ML estimates for known or invented materials

Hf5Si3 on a 3C-SiC(001) substrate by ML-r²SCAN with HSE06 band edges (remark: this method failed a lab check) -> Schottky barrier height for electrons 0.42 eV